crystal & symmetry & case & method & remark & result \\
\hline
orthorhombic RuNi2Sr2 & Immm & - & ML-r²SCAN & - & transport spin polarisation 6 % \\
PtRuSe2 & Amm2 & - & ML-r²SCAN & - & interband part of Im ε(ω) at a photon energy of 1 eV 16 \\
orthorhombic Pd3In2Mg3Pu12 & Cmmm & - & ML-r²SCAN & - & interband part of Im ε(ω) at a photon energy of 3 eV 11 \\
tetragonal Au2Sc3 & P4/mbm & - & ML-r²SCAN & - & elastic stiffness constant C11 127 GPa \\
orthorhombic Mo3InNb3Zr3N7 & Cmmm & - & ML-r²SCAN & - & Debye-averaged speed of sound 4.3 km s⁻¹ \\
tetragonal Ni2TmGe2 & I4/mmm & - & ML-r²SCAN & - & elastic stiffness constant C11 210 GPa \\
tetragonal TaGeAs & P4/nmm & - & ML-PBEsol & - & mass per unit volume 11 g/cm^3 \\
triclinic C17H14Li2I2NP & P-1 & - & ML-HSE06 & - & estimated smallest direct gap 3.5 eV \\
monoclinic SnMnSb & P21/c & - & ML-r²SCAN & - & minimum unscreened plasma energy over polarizations 2.8 eV \\
tetragonal Ba2Sb4InSn3 & P-4m2 & - & ML-r²SCAN & - & minimum unscreened plasma energy over polarizations 0.9 eV \\
orthorhombic NiRb2As2 & Cmcm & temperature: 300 K & ML-r²SCAN & - & lattice heat conductivity 0.9 W/m·K \\
orthorhombic IrSc3Y3Si2 & Amm2 & - & ML-r²SCAN & - & √⟨v_F²⟩ 2.2 ×10⁵ m/s \\
tetragonal Sc2Ba4Sb3Al & P-4m2 & - & ML-r²SCAN & - & elastic stiffness constant C13 22 GPa \\
monoclinic Pt2Ba & C2/m & - & ML-r²SCAN & - & interband part of Im ε(ω) at a photon energy of 3 eV 12 \\
monoclinic Pd8Rh2Sb & C2/m & - & ML-r²SCAN & - & ρ × λ (best axis) 12 ×10⁻¹⁶ Ω m² \\
La2Zn3Ga & Cm & - & ML-r²SCAN & - & α_s (opaque sample) 40 % \\
C28H26Si4O6 & P-1 & - & ML-HSE06 & - & estimated band gap including spin-orbit coupling 3.7 eV \\
orthorhombic Ca4N2Po & Cmcm & - & ML-r²SCAN & - & m_h* along c 1.4 m0 \\
monoclinic Sc6Y3Nd3La2O21 & C2/c & - & ML-r²SCAN & - & inverse volume compressibility 160 GPa \\
monoclinic TeBrO3Cl5 & P21/c & - & ML-r2SCAN+rVV10 & - & magnetization M 0.00 μB per atom \\
orthorhombic Sn2CuBa & Cmcm & - & ML-r²SCAN & - & interband part of Im ε(ω) at a photon energy of 1 eV 17 \\
orthorhombic ZnRhFe14 & Cmmm & - & ML-r²SCAN & - & √⟨v_F²⟩ 4.4 ×10⁵ m/s \\
interface of AlAs0.875Sb0.125 with Si0.125Ge0.75Sn0.125, (001) orientation, at the in-plane lattice constant of AlP & - & - & ML-HSE06+SOC & - & estimated band gap of Si0.125Ge0.75Sn0.125 0.38 eV \\
tetragonal ordered Mg0.8Zn0.2O & I4 & - & ML-r2SCANh, of the electrons alone, at long wavelengths & - & birefringence 0.01 \\
rhombohedral Ga5Ir12Dy2 & R3m & - & ML-r²SCAN & 4f moments left out & largest local moment 0.21 μB \\
(001) tetragonal MnCaF4 surface & I41/a & - & ML-r2SCAN+U & - & E − E_VBM of occupied surface states 0.42 eV \\
trigonal Ni2SrYSi2 & P-3m1 & - & ML-r²SCAN & - & volume per atom 19 Å^3/atom \\
Ba2Y2Cu3O10 & I4/mmm & - & ML-r²SCAN & - & Young's modulus E 188 GPa \\
trigonal AlLi3F6 & P-3c1 & - & ML-r²SCAN & - & energy distance from the lowest conduction band to the next 1.7 eV \\
triclinic Au2CuAsS4 & P1 & temperature: 300 K & ML-r²SCAN & - & four-phonon scattering as a percentage of all scattering of heat-carrying phonons 19 \\
monoclinic RhIrNi2La2Sr2 & Pm & - & ML-r2SCAN+rVV10 & - & α_s (opaque sample) 46 % \\
tetragonal Bi2PrO4Cl & P4/mmm & temperature: 300 K & ML-r²SCAN & - & median phonon lifetime (heat-carrying modes) 10 ps \\